These calculated values have been blurred a little, so none is exact

| crystal | space group | case | method | remark | result |
|---|---|---|---|---|---|
| zinc-blende GaAs | F-43m | B on Ga's site next to O on As's site | approximate HSE06 | B_Ga–O_As(-3) has rearranged away from the named sites; the host may rearrange around O_As(-1) | E_bind for (B_Ga-O_As)³⁻ from B_Ga⁰ + O_As⁻ + 2 e⁻ (positive if bound) 1.39 eV |
| β-silicon nitride | - | Oᵢ–Si_N complex | approximate HSE06 | Si_N–O_i can rearrange into a lower defect; the host may rearrange around O_i(-2) | E_bind for Fermi energy at mid-gap (positive if bound) 3.41 eV |
| 2H-WSe2 | P63/mmc | Ta on W's site next to a vacancy of W | approximate HSE06 | Ta_W–v_W(-3) may not be converged | E_bind for Fermi energy at the conduction band edge (positive if bound) -0.7 eV |
| wurtzite zinc oxide | - | Li_Zn–F_O complex | approximate HSE06 | a level of Li_Zn(0) may be missing; Li_Zn probably holds its hole too weakly here | E_bind for neutral pair from neutral constituents (positive if bound) 3.5 eV |
| 4H-silicon carbide | No. 186 | Sc_Si–Be_Si complex | approximate HSE06 | Be_Si–Sc_Si can rearrange into a lower defect | E_bind for (Be_Si-Sc_Si)²⁻ from Be_Si⁻ + Sc_Si⁻ (positive if bound) 0.19 eV |
| hafnium oxide (HfO₂) | No. 29 | La_Hf–C_O complex | approximate HSE06 | - | E_bind for (C_O-La_Hf)⁻ from C_O⁰ + La_Hf⁻ (positive if bound) 0.88 eV |
| zinc blende ZnSe | - | V_Se–Cl_Se complex | approximate HSE06 | the host may rearrange around Cl_Se–v_Se(-1) | E_bind for (Cl_Se-V_Se)⁻ from Cl_Se⁺ + V_Se⁰ + 2 e⁻ (positive if bound) 0.93 eV |
| hexagonal lanthanum oxide | - | N_O–N_O complex | approximate HSE06 | a level of N_O–N_O may be missing | E_bind for (N_O-N_O)²⁻ from N_O⁻ + N_O⁻ (positive if bound) -0.12 eV |
| β-gallium oxide | No. 12 | S_O–Hf_Ga complex | approximate HSE06 | - | E_bind for Fermi energy at the conduction band edge (positive if bound) -0.74 eV |
| HZO (HfZrO₄) | No. 7 | Ga_Hf–Al_Hf complex, an ordered alloy | approximate HSE06 | the host may rearrange around Al_Hf–Ga_Hf(0) | E_bind for neutral pair from neutral constituents (positive if bound) 1.02 eV |
| m-zirconia | - | Fᵢ–C_O complex | approximate HSE06 | C_O–F_i(+4) can rearrange into a lower defect; C_O–F_i can rearrange into a lower defect; F_i can rearrange into a lower defect | E_bind for (C_O-Fᵢ)⁴⁺ from C_O⁵⁺ + Fᵢ⁻ (positive if bound) 2.35 eV |
| hafnon (hafnium silicate) | - | P_Si–La_Hf complex | approximate HSE06 | - | E_bind for (La_Hf-P_Si)⁺ from La_Hf⁰ + P_Si⁺ (positive if bound) -0.28 eV |
| rhombohedral lanthanum aluminate | No. 167 | V_Al–N_O complex | approximate HSE06 | - | E_bind for (N_O-V_Al)⁴⁻ from N_O⁻ + V_Al³⁻ (positive if bound) -0.84 eV |
| alpha-calcium fluoride | - | V_F–Y_Ca complex | approximate HSE06 | - | E_bind for (Y_Ca-V_F)⁰ from Y_Ca⁺ + V_F⁻ (positive if bound) 0.8 eV |
| cubic yttrium oxide | - | Ge_Y–Al_Y complex | approximate HSE06 | the host may rearrange around Al_Y–Ge_Y(+3) | E_bind for (Al_Y-Ge_Y)³⁺ from Al_Y²⁺ + Ge_Y⁺ (positive if bound) 0.25 eV |
| rock salt magnesium oxide | - | F_O–Al_Mg complex | approximate HSE06 | - | E_bind for neutral pair from neutral constituents (positive if bound) 0.68 eV |
| CuAu-I ordered GaInAs₂ | - | V_Ga–Be_Ga complex, an ordered alloy | approximate HSE06 | Be_Ga–v_Ga can rearrange into a lower defect; v_Ga can rearrange into a lower defect | E_bind for (Be_Ga-V_Ga)³⁻ from Be_Ga⁻ + V_Ga²⁻ (positive if bound) -0.49 eV |
| diamond cubic silicon | No. 227 | Sb_Si–Pt_Si complex | approximate HSE06 | - | E_bind for neutral pair from neutral constituents (positive if bound) 0.54 eV |
| zinc blende cadmium telluride | - | Hᵢ–Ga_Cd complex | approximate HSE06 | - | E_bind for neutral pair from neutral constituents (positive if bound) 1.35 eV |
| zinc blende indium phosphide | No. 216 | V_P–Se_P complex | approximate HSE06 | the host may rearrange around Se_P–v_P(0) | E_bind for neutral pair from neutral constituents (positive if bound) 1.02 eV |
| zinc blende SiGe | No. 216 | Oᵢ–P_Ge complex, an ordered alloy | approximate HSE06 | - | E_bind for (P_Ge-Oᵢ)⁻ from P_Ge⁺ + Oᵢ⁰ + 2 e⁻ (positive if bound) 0.74 eV |
| alpha-alumina | No. 167 | F_O–C_Al complex | approximate HSE06 | C_Al–F_O can rearrange into a lower defect | E_bind for (C_Al-F_O)²⁺ from C_Al⁺ + F_O⁺ (positive if bound) 0.44 eV |
| wurtzite gallium nitride | - | V_Ga–In_Ga complex | approximate HSE06 | In_Ga–v_Ga can rearrange into a lower defect | E_bind for (In_Ga-V_Ga)²⁻ from In_Ga⁰ + V_Ga²⁻ (positive if bound) -0.32 eV |